Estimates from a network trained on simulations for materials that may not exist (not calculations):

- Zr2S(001) surface (P42/mnm, No. 136): ML-DFT (r2SCAN) specific surface energy 1.4 J m-2
- Sr3Ca6Mn5Co2O21 (C2): ML-r2SCAN+U (remark: without LO-TO splitting) highest-frequency Γ mode without LO–TO splitting 733 1/cm
- Sn12NbO20 (I23, No. 197): ML-DFT (r2SCAN) average linear thermal expansion coefficient at 300 K 11 10⁻⁶/K
- ZrGe2/AlN(0001) contact: ML-r2SCAN with HSE06 band edges (remark: this method failed a lab check) Schottky barrier to the conduction band 2.5 eV
- amorphous Zr50Hf27Sr23 oxide: ML-r2SCAN with HSE06's shift (remark: a learned potential made the glass; this method failed a lab check) predicted E_g (Tauc) 5.3 eV
- BiP2O6F (C2221, No. 20): ML-r2SCAN+rVV10 predicted E_g 5.1 eV
- Tb3Sb5O12 (I-43m): ML-DFT (r2SCAN) K_0 74 GPa
- (Nb,Na)O_x-inserted amorphous SiO2/HfO2 (inserted cations: 75% Nb, 25% Na): ML-DFT (r2SCAN) (remark: a learned potential made the glass; this method failed a lab check; the HfO2 is largely crystalline) shift in threshold voltage -0.65 V
- YSc3Mn20Cu24 (Pm, No. 6): ML-DFT (r2SCAN) plasma frequency 2.2 eV
- Y6Hf12B4N9(001) surface (C2/m, No. 12): ML-DFT (r2SCAN) specific surface energy 1.6 J m-2
- AlP(100) grown on rhombohedral Al2O3(01-12): ML-r2SCAN+rVV10 with HSE06 band edges VBO (AlP − Al2O3) 3.5 eV
- bismuth trioxide (Bi2O3) (P-43n, No. 218), (100) facet: ML-r2SCAN+rVV10 specific surface energy 0.4 J m-2
- HoZrGa3Ni2Ir (P-42m, No. 111): ML-DFT (r2SCAN) plasma frequency 3.6 eV
- BaZn5Ga7 (Imm2, No. 44): ML-DFT (r2SCAN) intrinsic resistivity at 300 K 22 μΩ·cm
- Zr2TaIn(101) surface (P4/mmm, No. 123): ML-DFT (r2SCAN) workfunction 3.8 eV
- yttrium vanadate (YVO4) (I41/a, No. 88): ML-hybrid DFT (HSE06) predicted E_g 4.3 eV
- ordered ZnGa1.5Al0.5O4 (R-3m, No. 166), Al vacancy migration, ion charge: 2, path: the easiest: ML-HSE06 on a learned potential's paths E_m 2.1 eV
- CoAl(110)/NaBr(100) junction: ML-r2SCAN+rVV10 (remark: this method failed a lab check) work per unit area to separate the interface into two free surfaces 0.4 J m-2
- Cl-doped Mo at 400 K: ML-DFT (r2SCAN) intergranular segregation free energy -2.3 eV
- CaMg2Zn3 (P63/mmc, No. 194): ML-DFT (r2SCAN) plasma frequency 5.2 eV
- interface of AlN with In0.3125Al0.4375Ga0.25N on Al0.1875Ga0.8125N(10−10): ML-HSE06 with spin–orbit coupling (remark: this method failed a lab check) CBO (In0.3125Al0.4375Ga0.25N − AlN) -1.5 eV
- RuPt2Se6(001) surface (C2/m, No. 12): ML-DFT (r2SCAN) specific surface energy 0.2 J m-2
- Mo2RhAs2(112) surface (Pnnm, No. 58): ML-DFT (r2SCAN) specific surface energy 1.5 J m-2
- NiAg2Te3 (P4/mmm, No. 123): ML-DFT (r2SCAN) K_0 64 GPa